Estimates, from a fitted model

For each compound: ML-estimated bulk modulus [GPa]; ML-estimated melting point [K]; ML-estimated thermal conductivity λ [W/mK]
Sr4Ir2O: 58 1284 1.7
GeICl: 19.6 481 1.0
EuGa3: 56 1119 11
CeSi5Rh: 119 1590 8
Pnma NaCdSb: 31.7 939 1.1
P4/mbm Y2CdGe2: 79 1732 15
P63 FeN3O9: 24.2 525 2.5
Ca0.05Sr12.95Al6H8N12: 74 1405 2.4
W0.83Mo0.17C: 391 3234 90
Ag4C3O11Te: 51 835 0.9
La0.96Y0.04N0.94: 120 2282 3.7
Al1.002Fe0.0029Sr0.0002HO2: 151 1417 11
La2Co2O5: 129 1821 2.8
MgMoSeO6: 51 965 2.0
Ba3SnS5: 37.7 1597 0.9
BaSe6: 19.0 749 0.67
Fm-3m Mg0.78Fe0.22S: 74 1745 2.9
TiClS: 25.3 1199 3.4
Ga0.12Fe1.88O3: 205 1706 8
LaEr2Zn2Ni4P6: 113 1628 13
Sm2Ti2S7: 82 1529 0.8
CeAuAs2: 87 1508 5.2
Y4P3: 90 2263 6.6
EuPd3Ge0.048Si0.432: 116 1533 18